Task: estimate the ML-r2SCAN with hybrid band edges result for 4H-SiC covered by La₀.₇Al₀.₃O₁.₅ (remark: a learned potential made the glass; this method failed a lab check).
Answer: conduction-band offset ΔEc (La₀.₇Al₀.₃O₁.₅ relative to 4H-SiC) 0.62 eV

Task: estimate the ML-r2SCAN with hybrid band edges result for amorphous Lu0.9Si0.1O1.13N0.28 on GaN (remark: a learned potential made the glass; this method failed a lab check).
Answer: conduction-band offset ΔEc (Lu₀.₉Si₀.₁O₁.₁₃N₀.₂₈ relative to GaN) 1.32 eV

Task: estimate the ML-r2SCAN with hybrid band edges result for GaN covered by Y₀.₇Ga₀.₃O₁.₅ (remark: a learned potential made the glass; this method failed a lab check).
Answer: conduction-band offset ΔEc (Y₀.₇Ga₀.₃O₁.₅ relative to GaN) 1.18 eV

Q: What does ML-r2SCAN with hybrid band edges give for amorphous Ti0.6Al0.4O1.8 on GaN (remark: a learned potential made the glass; this method failed a lab check)?
A: The conduction-band offset ΔEc (Ti₀.₆Al₀.₄O₁.₈ relative to GaN) is 1.09 eV.

Q: What does ML-r2SCAN with hybrid band edges give for amorphous Hf0.6Nb0.4O2.2 on Ge (remark: a learned potential made the glass; this method failed a lab check)?
A: The conduction-band offset ΔEc (Hf₀.₆Nb₀.₄O₂.₂ relative to Ge) is 1.68 eV.

Q: What does ML-r2SCAN with hybrid band edges give for InGaSb₂ covered by Sc₂O₃ (remark: a learned potential made the glass; this method failed a lab check)?
A: The conduction-band offset ΔEc (Sc₂O₃ relative to InGaSb₂) is 2.84 eV.

Q: What does ML-r2SCAN with hybrid band edges give for amorphous Lu0.6Al0.4O1.09N0.27 on 4H-SiC (remark: a learned potential made the glass; this method failed a lab check)?
A: The conduction-band offset ΔEc (Lu₀.₆Al₀.₄O₁.₀₉N₀.₂₇ relative to 4H-SiC) is 0.30 eV.

Task: estimate the ML-r2SCAN with hybrid band edges result for GaN covered by Be₀.₆In₀.₄O₁.₂ (remark: a learned potential made the glass; this method failed a lab check).
Answer: conduction-band offset ΔEc (Be₀.₆In₀.₄O₁.₂ relative to GaN) -0.24 eV

Q: What does ML-r2SCAN with hybrid band edges give for Ge covered by Sn₀.₇Nb₀.₃O₂.₁₅ (remark: a learned potential made the glass; this method failed a lab check)?
A: The conduction-band offset ΔEc (Sn₀.₇Nb₀.₃O₂.₁₅ relative to Ge) is 0.25 eV.

Q: What does ML-r2SCAN with hybrid band edges give for InGaSb₂ covered by In₀.₈Si₀.₂O₁.₆ (remark: a learned potential made the glass; this method failed a lab check)?
A: The conduction-band offset ΔEc (In₀.₈Si₀.₂O₁.₆ relative to InGaSb₂) is 0.34 eV.

Q: What does ML-r2SCAN with hybrid band edges give for Ge covered by B₂Hf₂O₇ (remark: a learned potential made the glass; this method failed a lab check)?
A: The conduction-band offset ΔEc (B₂Hf₂O₇ relative to Ge) is 3.33 eV.

Task: estimate the ML-r2SCAN with hybrid band edges result for amorphous Ti0.9Si0.1O2 on In2AsP (remark: a learned potential made the glass; this method failed a lab check).
Answer: conduction-band offset ΔEc (Ti₀.₉Si₀.₁O₂ relative to In₂AsP) 1.70 eV

Task: estimate the ML-r2SCAN with hybrid band edges result for amorphous Y0.9Nb0.1O1.6 on 4H-SiC (remark: a learned potential made the glass; this method failed a lab check).
Answer: conduction-band offset ΔEc (Y₀.₉Nb₀.₁O₁.₆ relative to 4H-SiC) -0.11 eV

Task: estimate the ML-r2SCAN with hybrid band edges result for GaN covered by Sc₀.₆Si₀.₄O₁.₀₃P₀.₄₄ (remark: a learned potential made the glass; this method failed a lab check).
Answer: conduction-band offset ΔEc (Sc₀.₆Si₀.₄O₁.₀₃P₀.₄₄ relative to GaN) 1.94 eV

Q: What does ML-r2SCAN with hybrid band edges give for 1L-MoS₂ covered by SiO₁.₇₁La₀.₁₉ (remark: a learned potential made the glass; this method failed a lab check)?
A: The conduction-band offset ΔEc (Si₁O₁.₇₁La₀.₁₉ relative to MoS₂) is 3.00 eV.

Q: What does ML-r2SCAN with hybrid band edges give for Si covered by Zr₀.₉Ga₀.₁O₁.₉₅ (remark: a learned potential made the glass; this method failed a lab check)?
A: The conduction-band offset ΔEc (Zr₀.₉Ga₀.₁O₁.₉₅ relative to Si) is 1.11 eV.

Q: What does ML-r2SCAN with hybrid band edges give for InP covered by Ge₀.₅Si₀.₅O₁.₂₂N₀.₅₂ (remark: a learned potential made the glass; this method failed a lab check)?
A: The conduction-band offset ΔEc (Ge₀.₅Si₀.₅O₁.₂₂N₀.₅₂ relative to InP) is 2.42 eV.

Task: estimate the ML-r2SCAN with hybrid band edges result for amorphous Sc0.7Hf0.3O1.41N0.16 on 4H-SiC (remark: a learned potential made the glass; this method failed a lab check).
Answer: conduction-band offset ΔEc (Sc₀.₇Hf₀.₃O₁.₄₁N₀.₁₆ relative to 4H-SiC) 0.47 eV

Task: estimate the ML-r2SCAN with hybrid band edges result for GaN covered by B₂Sn₂O₇ (remark: a learned potential made the glass; this method failed a lab check).
Answer: conduction-band offset ΔEc (B₂Sn₂O₇ relative to GaN) 0.20 eV

Q: What does ML-r2SCAN with hybrid band edges give for GaP covered by Ti₀.₆Dy₀.₄O₁.₃₁N₀.₃₃ (remark: a learned potential made the glass; this method failed a lab check; 4f levels left out)?
A: The conduction-band offset ΔEc (Ti₀.₆Dy₀.₄O₁.₃₁N₀.₃₃ relative to GaP) is 0.28 eV.

Q: What does ML-r2SCAN with hybrid band edges give for amorphous Hf0.8Mg0.2O1.8 on 4H-SiC (remark: a learned potential made the glass; this method failed a lab check)?
A: The conduction-band offset ΔEc (Hf₀.₈Mg₀.₂O₁.₈ relative to 4H-SiC) is 0.90 eV.

Q: What does ML-r2SCAN with hybrid band edges give for InAs covered by Al₀.₆Sr₀.₄O₁.₃ (remark: a learned potential made the glass; this method failed a lab check)?
A: The conduction-band offset ΔEc (Al₀.₆Sr₀.₄O₁.₃ relative to InAs) is 3.40 eV.

Q: What does ML-r2SCAN with hybrid band edges give for 4H-SiC covered by Ti₀.₆P₀.₄O₁.₆Ta₀.₄ (remark: a learned potential made the glass; this method failed a lab check)?
A: The conduction-band offset ΔEc (Ti₀.₆P₀.₄O₁.₆Ta₀.₄ relative to 4H-SiC) is -0.05 eV.

Task: estimate the ML-r2SCAN with hybrid band edges result for 1L-WS₂ covered by Ho₀.₆B₀.₄O₁.₅ (remark: a learned potential made the glass; this method failed a lab check; 4f levels left out).
Answer: conduction-band offset ΔEc (Ho₀.₆B₀.₄O₁.₅ relative to WS₂) 2.94 eV

Q: What does ML-r2SCAN with hybrid band edges give for Si covered by Ga₀.₆Zr₀.₄O₁.₄ (remark: a learned potential made the glass; this method failed a lab check)?
A: The conduction-band offset ΔEc (Ga₀.₆Zr₀.₄O₁.₄ relative to Si) is 0.45 eV.

Q: What does ML-r2SCAN with hybrid band edges give for InSb covered by Pt₀.₇Zr₀.₃O₂ (remark: a learned potential made the glass; this method failed a lab check)?
A: The conduction-band offset ΔEc (Pt₀.₇Zr₀.₃O₂ relative to InSb) is 2.05 eV.

Task: estimate the ML-r2SCAN with hybrid band edges result for Ge₇Sn covered by Si₀.₈B₀.₂O₁.₉ (remark: a learned potential made the glass; this method failed a lab check).
Answer: conduction-band offset ΔEc (Si₀.₈B₀.₂O₁.₉ relative to Ge₇Sn) 4.69 eV

Task: estimate the ML-r2SCAN with hybrid band edges result for 4H-SiC covered by B₀.₆Y₀.₄O₁.₂₉N₀.₁₄ (remark: a learned potential made the glass; this method failed a lab check).
Answer: conduction-band offset ΔEc (B₀.₆Y₀.₄O₁.₂₉N₀.₁₄ relative to 4H-SiC) 1.56 eV

Task: estimate the ML-r2SCAN with hybrid band edges result for amorphous Zn0.6Y0.4O0.73N0.31 on 4H-SiC (remark: a learned potential made the glass; this method failed a lab check).
Answer: conduction-band offset ΔEc (Zn₀.₆Y₀.₄O₀.₇₃N₀.₃₁ relative to 4H-SiC) -1.21 eV

Q: What does ML-r2SCAN with hybrid band edges give for 1L-WSe₂ covered by Ta₀.₆Ti₀.₄O₂.₃ (remark: a learned potential made the glass; this method failed a lab check)?
A: The conduction-band offset ΔEc (Ta₀.₆Ti₀.₄O₂.₃ relative to WSe₂) is -0.01 eV.

Q: What does ML-r2SCAN with hybrid band edges give for GaN covered by Mg₀.₉Si₀.₁O₁.₁ (remark: a learned potential made the glass; this method failed a lab check)?
A: The conduction-band offset ΔEc (Mg₀.₉Si₀.₁O₁.₁ relative to GaN) is 1.38 eV.

Q: What does ML-r2SCAN with hybrid band edges give for Ge covered by Ti₀.₆B₀.₄O₁.₈ (remark: a learned potential made the glass; this method failed a lab check)?
A: The conduction-band offset ΔEc (Ti₀.₆B₀.₄O₁.₈ relative to Ge) is 1.53 eV.